ML estimates for real and hypothetical materials (not first-principles results)

formula & space group & system & functional & remark & result \\
\hline
GaAs0.5Sb0.5/In0.25Al0.75As0.5625Sb0.4375 on In0.6875Ga0.3125As(001) & - & - & ML-HSE06 + spin-orbit coupling & this method failed a lab check & electron barrier from the first layer into the second 0.56 eV \\
NaSbO3/LaAlO3 on a (001) SrTiO3 substrate & - & - & an ML model of a dielectric-dependent hybrid + spin-orbit coupling & this method failed a lab check & hole barrier from the first layer into the second -0.83 eV \\
cubic BeSe(110) with a cubic TiC(100) overlayer & - & - & ML-r²SCAN+rVV10 with HSE06 band edges & this method failed a lab check & electron barrier 1.94 eV \\
amorphous Al2O3–PdW interface & - & - & ML-DFT-r2SCAN & a learned potential made the glass; this method failed a lab check & effective work function 4.53 eV \\
CaNiAl2 & I4cm, tetragonal & - & ML-DFT-r2SCAN & - & plasma energy in r2SCAN 4.65 eV \\
ScTi5Co2BRh3 & Pm-3m, cubic & - & ML-DFT-PBEsol & - & shear modulus 72 GPa \\
RhTe2/c-BN(110) Schottky junction & - & - & ML-DFT-r2SCAN & - & interface energy 3.46 J/m² \\
YIrO3 & Pnma, orthorhombic & - & ML-DFT-r2SCAN & - & bulk modulus 215 GPa \\
melt-quenched amorphous tantalum tellurium oxynitride (Ta0.66Te0.34O2.16N0.114) & - & - & ML-r²SCAN+rVV10 & a learned potential made the glass & density 6.88 g/cm³ \\
Mg7In28Fe(102) slab & P4/mmm, tetragonal & - & ML-DFT-r2SCAN & - & work function 3.93 eV \\
PbSn6GeS8 & Pm, monoclinic & neutral vacant Ge site, Ge-rich & ML-DFT-r2SCAN & - & defect formation energy 1.45 eV \\
AgMg2TlSe4 & I-42m, tetragonal & Mg on the Ag site & ML-DFT-HSE06 & further charges may be stable & transition level above valence band (+1/0) 1.49 eV \\